Formula & Symmetry & Method & Result \\
\hline
SnCu$_{3}$LaTeS$_{6}$ & P4/nmm & ML-r2SCAN+rVV10 & ħω_p (intraband, unscreened) 2.12 eV \\
Cs$_{8}$MnHPt$_{4}$Au$_{5}$ & Cm & ML-DFT-r2SCAN & ε″ (interband, 0.75 eV) 7.3 \\